Estimates, from a fitted model

props['MoAgS2']['ML-estimated smallest direct gap'] = '1.0 eV'